crystal, functional, remark, conduction band offset Ec(second layer) − Ec(first layer) [eV]
"SrTiO3/La0.5Bi0.5ScO3 interface, strained to BiAl0.25Sc0.75O3 (001)", an ML model of a dielectric-dependent hybrid with spin–orbit coupling, this method failed a lab check, 0.9
"Ba0.5Pb0.5TiO3/Sr0.5Pb0.5Hf0.5Ti0.5O3 interface, strained to KTaO3 (001)", an ML model of a dielectric-dependent hybrid with spin–orbit coupling, this method failed a lab check, 0.9
"β-(Al0.375Ga0.625)2O3/β-Al0.5In0.5GaO3 interface, strained to β-Al0.75In0.5Ga0.75O3 (010)", an ML model of a dielectric-dependent hybrid with spin–orbit coupling, this method failed a lab check, -0.8
PbTiO3/CaZrO3 on BiLuO3(001), an ML model of a dielectric-dependent hybrid with spin–orbit coupling, this method failed a lab check, 2.3
"PbHfO3/KTaO3 interface, strained to BaSnO3 (001)", an ML model of a dielectric-dependent hybrid with spin–orbit coupling, this method failed a lab check, -0.5
β-Al0.25Ga1.75O3/β-Sc2O3 on β-Al0.25Ga1.75O3(010), an ML model of a dielectric-dependent hybrid with spin–orbit coupling, this method failed a lab check, 1.1
"BaTiO3/K0.5Na0.5SbO3 interface, strained to PrScO3 (001)", an ML model of a dielectric-dependent hybrid with spin–orbit coupling, this method failed a lab check, -1.8
"KNb0.75Sb0.25O3/Na0.5Ag0.5TaO3 interface, strained to LaAl0.5Y0.5O3 (001)", an ML model of a dielectric-dependent hybrid with spin–orbit coupling, this method failed a lab check, 0.9
"YAlO3/LaScO3 interface, strained to Ba0.5Ca0.5SnO3 (001)", an ML model of a dielectric-dependent hybrid with spin–orbit coupling, this method failed a lab check, -0.3
Ba0.5Ca0.5Hf0.25Sn0.75O3/BiAlO3 on BiAlO3(001), an ML model of a dielectric-dependent hybrid with spin–orbit coupling, this method failed a lab check, -1.1
"β-AlGaO3/β-Ga2O3 interface, strained to β-Al1.5In0.5O3 (−201)", an ML model of a dielectric-dependent hybrid with spin–orbit coupling, this method failed a lab check, -0.8
β-AlIn0.25Ga0.75O3/β-Al1.5In0.25Ga0.25O3 on β-Ga2O3(−201), an ML model of a dielectric-dependent hybrid with spin–orbit coupling, this method failed a lab check, 0.4
"Ba0.5Ca0.5Hf0.25Ti0.75O3/SrZr0.5Sn0.5O3 interface, strained to Ba0.5Ca0.5Sn0.75Ti0.25O3 (001)", an ML model of a dielectric-dependent hybrid with spin–orbit coupling, this method failed a lab check, 2.6
"β-Al0.75In0.5Ga0.75O3/β-Al1.5In0.25Ga0.25O3 interface, strained to β-Ga2O3 (001)", an ML model of a dielectric-dependent hybrid with spin–orbit coupling, this method failed a lab check, 0.8
"β-(Al0.25Ga0.75)2O3/β-Al0.5In0.25Ga1.25O3 interface, strained to β-Al0.75In0.5Ga0.75O3 (−201)", an ML model of a dielectric-dependent hybrid with spin–orbit coupling, this method failed a lab check, 0.0
"β-(La0.125Ga0.875)2O3/β-Al0.5In0.25Ga1.25O3 interface, strained to β-Al0.75In0.25GaO3 (010)", an ML model of a dielectric-dependent hybrid with spin–orbit coupling, this method failed a lab check, 0.0